Calculated results with some random noise added

approximate HSE06 gives the Si_Hf-Ta_Hf complex in polar orthorhombic HfO2 (remark: some electrons of Si_Hf–Ta_Hf(-4) may be the host's own; the host may rearrange around Si_Hf–Ta_Hf(-4)) a ε(-2/-4) referenced to the valence band edge of 5.24 eV.